Surrogate-model predictions

Q: What does ML-predicted HSE06 give for Cr in interstitial configuration in the 0 charge state in InP (zinc-blende)?
A: The kinetic barrier to long-range diffusion is 0.76 eV.

Q: What does ML-predicted r2SCAN give for Zr on the B site paired with a B vacancy with charge +2 in BAs (zinc-blende)?
A: The energy barrier for diffusion (excluding formation) is 4.04 eV.

Task: estimate the estimated r2SCAN result for N_i with charge +3 in HfO2 [Pca21] (polar orthorhombic).
Answer: long-range migration barrier 0.9 eV

Task: estimate the estimated r2SCAN result for Zr_Si with a neighbouring V_Si in charge state 0 in SiC [P63mc] (4H).
Answer: migration energy 5.05 eV

Task: estimate the ML-estimated HSE06 result for Nb_i with charge 0 in Ge (diamond-cubic).
Answer: energy barrier for diffusion (excluding formation) 1.65 eV

Q: What does estimated HSE06 give for Ag in interstitial configuration in the +2 charge state in Ga2O3 (β-phase)?
A: The rate-limiting migration barrier is 0.32 eV.

Task: estimate the ML-estimated HSE06 result for mobile interstitial Ca in charge state +2 in LaAlO3 (rhombohedral).
Answer: migration enthalpy 1.34 eV

Q: What does estimated r²SCAN give for vanadium interstitial migration in zincblende zinc monosulfide (q=0)?
A: The migration barrier is 1.11 eV.

Task: estimate the ML-r2SCAN result for Nb_Al bound to a nearest-neighbour Al vacancy [-1] in AlAs [F-43m] (zinc-blende).
Answer: diffusion barrier 2 eV

Q: What does ML-HSE06 give for vacancy-mediated S diffusion in ZnTe [F-43m] (zinc-blende, on Te's site, paired with a vacancy of Te, charge -2)?
A: The hopping barrier for long-range diffusion is 2.2 eV.

Task: estimate the surrogate r2SCAN result for Co migration by the interstitial mechanism in GaSb [F-43m] (zinc-blende, charge 0).
Answer: migration barrier 0.27 eV

Task: estimate the ML-r2SCAN result for the +2 state of Hf_int in Sc2O3 (bixbyite).
Answer: diffusion barrier 2.07 eV